{"formula": "intermetallic SrAu4AgZn2", "sg": "Cmcm", "xc": "ML-r2SCAN", "width of hyperbolic range [eV]": 0.000}